Surrogate-model predictions

[estimated r²SCAN+rVV10] cubic Li2Te(111)/trigonal Ho2O2Se(0001) interface: interfacial work of separation = 0.5 J/m²
[estimated r²SCAN+rVV10] cubic LaRh2(111)/orthorhombic BaPd(010) interface: interfacial work of separation = 1.52 J/m²
[estimated r²SCAN+rVV10] tetragonal In(001)/tetragonal AgGaTe2(101) interface (remark: this method failed a lab check: work of separation): interfacial work of separation = 0.72 J/m²
[estimated r²SCAN+rVV10] hexagonal V2GaC(10-10)/hexagonal AgAlO2(10-10) interface (remark: this method failed a lab check: work of separation): interfacial work of separation = 1.6 J/m²
[estimated r²SCAN+rVV10] cubic Co2MnGe(100)/cubic BaSnO3(100) interface (remark: this method failed a lab check: work of separation): interfacial work of separation = 2.96 J/m²
[estimated r²SCAN+rVV10] I-43d Y2C3(110) on F-43m SiGe(110) (remark: this method failed a lab check: work of separation): interfacial work of separation = 2.53 J/m²
[estimated r²SCAN+rVV10] Sc(0001) on TiSi2(001) (C54 structure) (remark: this method has passed no lab check, and failed one on pairs that react): interfacial work of separation = 3.37 J/m²
[estimated r²SCAN+rVV10] R-3m Y2C(0001) on P-31m PbSb2O6(11-20) (remark: this method failed a lab check: work of separation): interfacial work of separation = 4.72 J/m²
[estimated r²SCAN+rVV10] I4/mcm Mo5Si3(100) on Pn-3m Ag2O(100) (remark: this method failed a lab check: work of separation): interfacial work of separation = 3.98 J/m²
[estimated r²SCAN+rVV10] cubic Al(100)/orthorhombic Si2N2O(110) interface (remark: this method failed a lab check: work of separation): interfacial work of separation = 1.62 J/m²
[estimated r²SCAN+rVV10] cubic Cs2ZrCl6(110)/orthorhombic Sr3GeO(100) interface: interfacial work of separation = 0.49 J/m²
[estimated r²SCAN+rVV10] cubic DyH2(111)/monoclinic Ir4Si5(100) interface: interfacial work of separation = 2.37 J/m²
[estimated r²SCAN+rVV10] cubic TaC(100)/monoclinic ZrO2(110) interface (remark: this method failed a lab check: work of separation): interfacial work of separation = 1.29 J/m²
[estimated r²SCAN+rVV10] P6422 TaSi2(0001) on C2/m Ni3Sn4(20-1): interfacial work of separation = 2.81 J/m²
[estimated r²SCAN+rVV10] cubic Al(110)/cubic ZrN(100) interface: interfacial work of separation = 1.59 J/m²
[estimated r²SCAN+rVV10] hexagonal Ti(10-11)/hexagonal Lu(0001) interface: interfacial work of separation = 3.22 J/m²
[estimated r²SCAN+rVV10] cubic RuAl(111)/hexagonal TiB2(10-12) interface: interfacial work of separation = 5.12 J/m²
[estimated r²SCAN+rVV10] I4/mcm Cr5B3(112) on R-3m CaCN2(11-20) (remark: this method failed a lab check: work of separation): interfacial work of separation = 1.41 J/m²
[estimated r²SCAN+rVV10] cubic SrTiO3(110)/tetragonal CaGeN2(110) interface: interfacial work of separation = 1.25 J/m²
[estimated r²SCAN+rVV10] trigonal Li2CeP2(0001)/rhombohedral KPrO2(0001) interface: interfacial work of separation = 0.48 J/m²
[estimated r²SCAN+rVV10] cubic ScPt(110)/tetragonal Zr2Si(211) interface: interfacial work of separation = 2.94 J/m²
[estimated r²SCAN+rVV10] hexagonal InGaO3(11-20)/tetragonal BaZrN2(001) interface: interfacial work of separation = 2.02 J/m²
[estimated r²SCAN+rVV10] Cmcm CaPtO3(001) on F-43m BeS(100): interfacial work of separation = 1.81 J/m²
[estimated r²SCAN+rVV10] cubic Fe(110)/orthorhombic Rb2PtS2(001) interface (remark: this method failed a lab check: work of separation): interfacial work of separation = 0.51 J/m²
[estimated r²SCAN+rVV10] Ce(001) on ZrO2(111) (baddeleyite structure) (remark: this method failed a lab check: a work of adhesion's change between two substrates): interfacial work of separation = 1.81 J/m²
[estimated r²SCAN+rVV10] I4/mmm NbPd3(112) on R-3 ZnSnF6(01-12) (remark: this method failed a lab check: work of separation): interfacial work of separation = 1.04 J/m²
[estimated r²SCAN+rVV10] hexagonal HfB2(10-11)/trigonal Ti2O(10-10) interface: interfacial work of separation = 4.49 J/m²
[estimated r²SCAN+rVV10] Pm-3m NbIr3(111) on P4/mmm CoPt(100): interfacial work of separation = 4.42 J/m²
[estimated r²SCAN+rVV10] hexagonal Ta4AlC3(0001)/tetragonal NbPd3(001) interface: interfacial work of separation = 5.24 J/m²
[estimated r²SCAN+rVV10] interface between K(110) and Ti5Si3(10−10) (Mn5Si3 structure) (remark: this method has passed no lab check, and failed one on pairs that react): interfacial work of separation = 1.13 J/m²
[estimated r²SCAN+rVV10] interface between TiAl(101) and Mo2C(110) (ζ-Fe2N structure) (remark: this method has passed no lab check, and failed one on pairs that react): interfacial work of separation = 3.87 J/m²
[estimated r²SCAN+rVV10] interface between Ir(111) and Ga2O3(0001) (corundum structure) (remark: this method failed a lab check: a work of adhesion's change between two substrates): interfacial work of separation = 1.21 J/m²